ML-r²SCAN with HSE06 band edges predicts that TaV2 on Ge(111) (remark: this method failed a lab check) has an electron barrier of 0.6 eV. ML-r²SCAN predicts that tetragonal Ag2MnAlSe4 in I-4 has a predicted band gap of 0.0 eV. ML-HSE06 + SOC predicts that the Ge0.25Si0.75/Ge0.03125Si0.96875 interface, strained to Ge (001) (remark: this method failed a lab check) has a hole barrier from the first layer into the second of 0.1 eV. ML-PBEsol gives trigonal Ca6IrPt in P-31c a resistivity at 300 K of 32 μΩ cm. ML-r²SCAN predicts that amorphous Si67B26Al7 oxynitride with 23% N (remark: a learned potential made the glass) has a static dielectric constant of 4.6. ML-HSE06 + SOC gives the GaSb/MgTe0.375Se0.625 interface, strained to Hg0.625Mg0.375Se (110) (remark: this method failed a lab check) a hole barrier from the first layer into the second of 1.9 eV. ML-r²SCAN+U predicts that monoclinic NiCd(SO4)2 (310) in C2/m (from the bulk band edges) has an ionization potential of 8.3 eV. ML-r²SCAN gives monoclinic Na2Mn2GaAs5 (100) in C2 a surface energy of 0.4 J/m2. ML-HSE06 + SOC gives the AlN/In0.1875Al0.0625Ga0.75N interface, strained to AlN (10−10) (remark: this method failed a lab check) a hole barrier from the first layer into the second of -1.1 eV. ML-r²SCAN predicts that hexagonal HfCr3Ge2 in P6_3/mmc has a shear modulus of 65 GPa. ML-r²SCAN gives cubic Sr4RaB3N6 in Im-3m a shear modulus of 31 GPa. ML-r²SCAN predicts that O in the Cu matrix (T = 650 K) has a free energy of segregation to grain boundaries of -0.8 eV. ML-r²SCAN, quasi-harmonic to first order predicts that monoclinic CsC5 in C2/m has a mean linear thermal expansion at 300 K by r2SCAN of 15 10⁻⁶/K. ML-r²SCAN+rVV10 gives amorphous aluminum tantalum lanthanum oxide (Ta/(Al+Ta+La) = 0.3, La/(Al+Ta+La) = 0.24) (remark: a learned potential made the glass) a formation energy of -3.3 eV/atom. ML-r²SCAN+rVV10 gives Zr3Sc3Nb15CuRu in P6/mmm a formation energy of 0.0 eV/atom. ML-r²SCAN+rVV10 with HSE06 band edges predicts that tetragonal Mo5Si3 (100) on a cubic CrN (100) substrate (remark: this method failed a lab check) has an electron barrier of 0.4 eV.